Mg substituting for Si in silicon diselenide (space group No. 14) was studied in ML-r²SCAN+rVV10 with HSE06 band edges (remark: further charges may be stable), where its transition level above valence band (+1/0) equals 0.5 eV.
Within ML-r2SCAN, AuAlTe (space group No. 12) is found to have a plasma frequency of 1.9 eV.
Within ML-r2SCAN, amorphous Si64Al20Y16 oxide (remark: a learned potential made the glass) is found to have an estimated gap with tail states of 4.7 eV.
Within ML-PBEsol, FeZr4Ir4 (space group No. 139) is found to have a shear modulus of 69 GPa.
Within ML-r2SCAN, amorphous N35Ta25Te21Ge19 oxide (remark: a learned potential made the glass) is found to have a static dielectric constant of 15.
Within ML-DD-RSH-CAM, an O monovacancy in AgH3C5O3S (space group No. 2) (remark: further charges may be stable) is found to have a transition level above valence band (+1/0) of 0.8 eV.
Ag on the Y site in Y3AgGeS7 (space group No. 173) was studied in ML-r²SCAN with HSE06 band edges (remark: further charges may be stable), where its transition level above valence band (0/-1) equals 0.6 eV.
a hexagonal CaIn2P2 (0001)/hexagonal Sr3GaN3 (0001) junction was studied in ML-r²SCAN+rVV10 (remark: this method failed a lab check), where its work of separation equals 1.3 J/m².
the (0001) ordered La2Zn0.75Mg0.25 surface (space group No. 166) was studied in ML-r²SCAN+rVV10, where its work function equals 3.0 eV.
Within an ML model of a learned potential, amorphous Sb12Si8S70Te10 is found to have a density of 3.0 g/cm³.
Na15Si5Sn6Pd4 (space group No. 11) was studied in ML-r2SCAN (remark: without LO-TO splitting), where its top optical phonon equals 389 cm-1.
Within ML-r2SCAN, an amorphous SiO2–HfO2 dielectric stack incorporating a layer of Ti–Gd–O with cation fractions of 75% Ti and 25% Gd (remark: a learned potential made the glass; this method failed a lab check; the HfO2 is largely crystalline) is found to have a threshold shift of -0.14 V.
Within ML-r2SCAN, Sc3Zr2TaH6 (space group No. 13) is found to have a plasma frequency of 2.2 eV.
Within ML-r²SCAN+U, KSr2Ge2RuO9 (space group No. 11) is found to have a shear modulus of 44 GPa.
Ru on Cs's site in CsScMo2O8 (space group P-3m1) was studied in ML-r²SCAN with HSE06 band edges (remark: further charges may be stable), where its transition level above valence band (+1/0) equals 3.2 eV.
Within ML-HSE06, N on Te's site in MgCdTe2 (space group P3m1) (remark: further charges may be stable) is found to have a transition level above valence band (0/-1) of 0.2 eV.
Sc5CoSnGeIr2 (space group No. 11) was studied in ML-r2SCAN, where its estimated band gap equals 0.0 eV.
Within ML-r²SCAN+rVV10, glassy Si0.78Al0.19B0.03OxNy (N/(N+O) = 0.1) (remark: a learned potential made the glass) is found to have a formation energy of -2.7 eV/atom.
Ba22Na2Bi10Sb (space group P63mc) was studied in ML-r²SCAN+rVV10, where its bulk modulus equals 20 GPa.
Within ML-r2SCAN, HfCoNiPt (space group Pmmm) is found to have an estimated band gap of 0.0 eV.
Within ML-r2SCAN, Mg17InAl11 (space group No. 8) is found to have a plasma frequency of 4.2 eV.
glassy Te51Sb30Se19 was studied in ML-r²SCAN with HSE06's shift (remark: a learned potential made the glass; this method failed a lab check), where its estimated Tauc gap equals 0.7 eV.
Within ML-r2SCAN, Sr and Rh on each other's sites in Sr5Ge10Ru4Rh6 (space group Fmmm) (charge: 0) is found to have an energy to exchange two nearby atoms of 3.6 eV.
AuSe (2L) was studied in ML-r²SCAN+rVV10 (remark: this method failed a lab check), where its work of separation equals 0.40 J/m².
In3Rh2F9 (space group R-3c) was studied in ML-r2SCAN, where its hole mass equals 6 m_e.
Within ML-r²SCAN+rVV10 with HSE06 band edges, a film of hexagonal YGa2 (10-11) on trigonal MgO2H2 (0001) (remark: this method failed a lab check) is found to have an electron barrier of 3.4 eV.
Bi(0001) on Na2O(111) (antifluorite structure) was studied in ML-r²SCAN+rVV10 (remark: this method failed a lab check), where its work of separation equals 0.3 J/m².
amorphous Sb67P13Si9Te11 was studied in ML-r²SCAN+rVV10 (remark: a learned potential made the glass), where its Young's modulus equals 32 GPa.
C substituting for O in ZrTe2O8 (space group No. 198) was studied in ML-r²SCAN with HSE06 band edges (remark: further charges may be stable), where its transition level above valence band (0/-1) equals 3.3 eV.
Ba2SO5 (space group No. 33) was studied in ML-r2SCAN, where its electronic permittivity equals 3.0.
Within ML-r²SCAN+U, FePa2MoO8 (space group No. 119) is found to have a mean electron mass of 5 m_e.
Al and Fe on each other's sites in MnFe5Al6 (space group Cmmm) (charge: 0) was studied in ML-r2SCAN, where its energy to exchange two nearby atoms equals 0.4 eV.